Estimates from a network trained on simulations for known or invented materials (not first-principles results):

[ML-r²SCAN] triclinic HfPtRuSc [#2]: cohesive energy of the solid = 6.55 eV per atom
[ML-r2SCAN with HSE06 band edges] MoNi4 on Cd2SeTe(001) (remark: this method failed a lab check): p-SBH = 0.93 eV
[ML-r²SCAN] Sm4Ni2AlGa4 [C2/m]: plasma frequency along the direction where it is lowest = 2.11 eV
[ML-r2SCAN shifted to the HSE06 gap] orthorhombic CaO₄Y₂ [#62]: n∞ = 1.92
[ML-r²SCAN] rhombohedral O₁₂Y₆Zn [#148]: ZPE = 56.8 meV atom⁻¹
[ML-r2SCAN+rVV10] orthorhombic SSe₂SnY₄ [#74]: maximum plasma frequency = 3.83 eV
[ML-r²SCAN] monoclinic Ag₃Au₆SnSr₅Th [#11]: plasma frequency along the direction where it is lowest = 1.97 eV
[ML-r²SCAN] rhombohedral Ga₅Mo [#167]: cohesive energy of the solid = 3.37 eV per atom
[ML-r²SCAN] monoclinic In₅La₄Pd₂ [#10]: maximum plasma frequency = 4.04 eV
[ML-r²SCAN] MgAu4In2 [I4/mmm]: density of states at the Fermi level = 0.299 per eV per atom
[ML-r²SCAN] CaRhAuP [P4/nmm]: C11 = 170 GPa
[ML-r2SCAN+U] triclinic Cu₂MnO₂₄P₆V₃ [#1]: crystallographic density Dx = 3.49 g/cm3
[ML-r²SCAN] hexagonal Co₃Ni [#194]: product of resistivity and electron mean free path along the most favourable axis = 8.2 ×10⁻¹⁶ Ω m²
[ML-r²SCAN] tetragonal AgAuIrLa₂ [#129]: absorptive part of the interband relative permittivity at 1.5 eV = 22.4
[ML-r2SCAN+rVV10] cubic YPt₃(100) grown on cubic Cu(111), lattice match 3: Φ(YPt₃) − Φ(Cu) = 0.42 eV
[ML-r²SCAN] AgScS2 [C2/m], at 300 K: median lifetime of the phonons responsible for heat conduction = 1.46 ps